{"formula": "monolayer Bi2Se3/Sc (10-10)", "xc": "ML-r2SCAN+rVV10 with HSE06 band edges", "remark": "this method failed a lab check", "n-SBH [eV]": -0.46}